Wherever a method is named below, the value is a machine-learned estimate of what it would give, not a calculation or measurement. Some random noise has been added.

The complex binding energy for neutral pair from neutral constituents (positive = bound) obtained with ML-estimated HSE06 for the Cu–F complex (Cu_La–F_O) in A-La2O3 is 4.4 eV.
For reference, the ML-estimated HSE06 binding energy (positive if they attract) (between neutral defects) for a defect pair of Sc replacing Ga and Cd replacing Ga in cubic gallium arsenide is 0.8 eV.
In the case of the antimony-iron pair (Sb$_{S}$–Fe$_{i}$) in molybdenite (MoS$_2$) (P6$_3$/mmc), the binding energy (positive if they attract) (between neutral defects) from ML-estimated HSE06 is about 1.2 eV.
The short answer is that the ML-estimated HSE06 binding energy (neutral defects, energy cost of separating the pair) for Br(Te)-Sc(Cd) in zinc-blende CdTe (F-43m) is 0.43 eV.
Turning to a vacancy on the F sublattice next to O in an interstitial position in cubic CaF2, the ML-estimated HSE06 binding energy (positive if they attract) (between neutral defects) amounts to about 6.76 eV.
Note on an oxygen–hafnium defect pair (Oᵢ–Hf(Zn)) in ZnO: E_bind for neutral pair from neutral constituents (positive means attraction) with ML-estimated HSE06 is 3.47 eV.
ML-estimated HSE06 predicts the complex binding energy (isolated defects minus complex) for neutral pair from neutral constituents for the Ag–C complex (Ag_{In}–C_{O}) in bixbyite In2O3 (Ia-3) to be 2.5 eV.
For the pair binding energy for neutral defects (positive if bound) for an Au–C defect pair (Auᵢ–Cᵢ) in rutile germanium dioxide, the ML-estimated HSE06 value is 0.66 eV.
What does ML-estimated HSE06 give for the binding energy (positive if they attract) (between neutral defects) of Au_i–N_As in cubic boron arsenide? 3.0 eV.
The ML-estimated HSE06 binding energy (positive if they attract) (between neutral defects) for W(i)–Sc(Si) in zircon (ZrSiO4) is 5.81 eV.
For reference, the ML-estimated HSE06 binding energy (positive if they attract) (between neutral defects) for the (V_Ga–Si_Sb) defect complex in GaSb is -0.1 eV.
In the case of a Cl-for-O substitution paired with a Na-for-Ga substitution (ClO–NaGa) in beta-gallium oxide, the binding energy (energy released on pairing) for neutral pair from neutral constituents from ML-estimated HSE06 is about 4.4 eV.
Property: pairing energy (isolated defects minus complex) for neutral pair from neutral constituents; system: the Se-Ag pair ($\mathrm{Se_{O}}$–$\mathrm{Ag_{i}}$) in sinoite (disilicon dinitride oxide); ML-estimated HSE06 value: -0.3 eV.
If you need the complex binding energy (neutral pair from neutral constituents, isolated defects minus complex) for a Cl_i-Ti_i pair in hexagonal lanthanum(III) oxide, ML-estimated HSE06 gives 4.61 eV.
The ML-estimated HSE06 value of the binding energy (neutral pair from neutral constituents, > 0 is attractive) for a pair made of S at the N position and O at the N position in BN (boron nitride) (No. 216) is about 2.4 eV.
For the binding energy (positive if they attract) (between neutral defects) of P on O's site next to Si on O's site in Cu2O (Pn-3m), ML-estimated HSE06 yields -0.33 eV.
